Estimated by a model fitted to DFT

Compound, Theory, Remark, Result
Fm-3m Co2MnSi(111) on P4/nmm PrSF(001), ML-estimated r2SCAN+rVV10, this method failed a lab check: work of separation, interface separation energy 2 J m⁻²
body-centered cubic Nb(110)/cubic LaRu₂(110), ML-estimated r2SCAN+rVV10, -, interface separation energy 4.3 J m⁻²
hexagonal Hf₅Ge₃(101̄1)/cubic MgAg(110), ML-estimated r2SCAN+rVV10, -, interface separation energy 2.2 J m⁻²
cubic SrPd₂(111)/CsCl-type VTc(111), ML-estimated r2SCAN+rVV10, -, interface separation energy 2.5 J m⁻²
interface between Pd(001) and SiC(101̄0) (4H type), ML-estimated r2SCAN+rVV10, this method failed its lab check, work of interfacial separation per unit area 3.5 J m⁻²
tetragonal WSi₂(001)/tetragonal FePd(001), ML-estimated r2SCAN+rVV10, -, interface separation energy 4.4 J m⁻²
cubic RuAl(110)/rhombohedral GeTe(112̄0), ML-estimated r2SCAN+rVV10, this method failed a lab check: work of separation, interface separation energy 2.8 J m⁻²
Fm-3m TiN(100) on P-3m1 Hf2N2S(0001), ML-estimated r2SCAN+rVV10, this method failed a lab check: work of separation, interface separation energy 1.8 J m⁻²
monoclinic MoO₂(101̄)/tetragonal Sr₄P₂O(101), ML-estimated r2SCAN+rVV10, this method failed a lab check: work of separation, interface separation energy 1.2 J m⁻²
interface between W(110) and HfO₂(101) (tetragonal zirconia type), ML-estimated r2SCAN+rVV10, this method failed a lab check: a work of adhesion's change between two substrates, work of interfacial separation per unit area 1.8 J m⁻²
monoclinic Cu₂GeS₃(010)/cubic KBr(110), ML-estimated r2SCAN+rVV10, -, interface separation energy 0.3 J m⁻²
interface between CuZn(110) and molybdenum disilicide-structured MoSi₂(001), ML-estimated r2SCAN+rVV10, "this method has passed no lab check, and failed one on pairs that react", work of interfacial separation per unit area 2.7 J m⁻²